These calculated values have been blurred a little, so none is exact

Crystal; Space group; System; Method; Remark; Result
monoclinic HfO2; P21/c; complex of a lutetium atom occupying a hafnium lattice site and a scandium atom occupying a hafnium lattice site; approximate hybrid DFT (HSE06); "the host may rearrange around Lu_Hf–Sc_Hf(+1); the host may rearrange around Sc_Hf(+1)"; association energy (> 0 is attractive) for Lu_Hf^{0} + Sc_Hf^{+} -> (Lu_Hf–Sc_Hf)^{+} 1.13 eV
zinc-blende SiGe; -; complex of a tin atom occupying a germanium lattice site and a fluorine interstitial, ordered alloy; approximate hybrid DFT (HSE06); "Sn_Ge(0) can rearrange into a lower defect; F_i can rearrange into a lower defect"; association energy (> 0 is attractive) for EF at midgap -0.05 eV
m-ZrO2; -; complex of a nitrogen atom occupying an oxygen lattice site and a nitrogen atom occupying an oxygen lattice site; approximate hybrid DFT (HSE06); N_O–N_O(+6) may not be converged; association energy (> 0 is attractive) for N_O^{2+} + N_O^{4+} -> (N_O–N_O)^{6+} 1.89 eV
zircon-type HfSiO4; -; complex of a silicon antisite on the hafnium site and a vacant hafnium site; approximate hybrid DFT (HSE06); "the host may rearrange around Si_Hf–v_Hf(+1); the host may rearrange around v_Hf(+1)"; association energy (> 0 is attractive) for Si_Hf^{0} + Va_Hf^{+} -> (Si_Hf–Va_Hf)^{+} 2.16 eV